Estimates for ideal, clean interfaces

compound; method; remark; ideal work of separation [J/m2]
Cr (110)/WSi2 (001) (molybdenum disilicide type); ML-predicted r2SCAN+rVV10; this method has passed no lab check, and failed one on pairs that react; 4.01
cubic LaMg (111) on top of cubic PbTiO3 (110); ML-predicted r2SCAN+rVV10; this method failed a lab check: work of separation; 2.44
cubic Ir (111) on top of C15 ScNi2 (110); ML-predicted r2SCAN+rVV10; -; 4.97
hexagonal PtSn (10-11) on top of tetragonal PdS (001); ML-predicted r2SCAN+rVV10; this method failed a lab check: work of separation; 2.02
C2/c Ta2O5(110) on P21/c LaTaO4(011); ML-predicted r2SCAN+rVV10; -; 1.17
rhombohedral LaCuO3 (11-20) on top of bcc K (110); ML-predicted r2SCAN+rVV10; -; 1.76
fcc Ni (110) on top of X1-La2SiO5 (100); ML-predicted r2SCAN+rVV10; this method failed a lab check: work of separation; 1.54
Na(110) on HfGeO4(001) (scheelite structure); ML-predicted r2SCAN+rVV10; this method failed a lab check: a work of adhesion's change between two substrates; 1.62
tetragonal BaO2 (110) on top of tetragonal GeO2 (100); ML-predicted r2SCAN+rVV10; -; 0.59
C2/c ZnSiO3(100) on R-3m AgScO2(11-20); ML-predicted r2SCAN+rVV10; -; 1.55
tetragonal MnIr (110) on top of orthorhombic IrSi (011); ML-predicted r2SCAN+rVV10; -; 3.87
fcc Cu (100) on top of cubic GaP (110); ML-predicted r2SCAN+rVV10; this method failed a lab check: work of separation; 1.82